Estimated by a model fitted to DFT

ML-estimated DFT-HSE06 run on rocksalt MgO, Nb_Mg-Cl_i pair (remark: shallow levels aren't counted) finished: charge-state transition level (1+/2+) referenced to the VBM = 3.39 eV
surrogate DFT-HSE06 run on monoclinic HfO2 [P2_1/c], Li_Hf-Cr_i pair finished: Eb for Li_Hf^3- + Cr_i^0 -> (Li_Hf–Cr_i)^3- (energy released on pairing) = 0.93 eV
ML-estimated DFT-HSE06 run on α-quartz SiO2 [P3_221], Ca_Si-P_Si pair (remark: shallow levels aren't counted) finished: charge-state transition level (0/1+) referenced to the VBM = 1.54 eV
estimated DFT-HSE06 run on cubic diamond (C), F_C-Li_i pair finished: Eb for neutral pair from neutral constituents (energy released on pairing) = 5.29 eV
ML-predicted DFT-HSE06 run on zircon-type HfSiO4, B_Si-C_Hf pair finished: Eb for B_Si^0 + C_Hf^0 -> (B_Si–C_Hf)^0 (energy released on pairing) = 1.07 eV
ML-DFT-HSE06 run on beta-Ga2O3, S_O-F_i pair (remark: shallow levels aren't counted) finished: charge-state transition level (1−/1+) referenced to the VBM = 2.38 eV
estimated DFT-HSE06 run on wurtzite GaN, C_Ga-Y_Ga pair finished: Eb for C_Ga^1+ + Y_Ga^0 + e⁻ -> (C_Ga–Y_Ga)^0 (energy released on pairing) = 0.75 eV
ML-predicted DFT-HSE06 run on ZB GaAs, Mg_Ga-Nb_Ga pair finished: Eb for Fermi energy at mid-gap (energy released on pairing) = 0.33 eV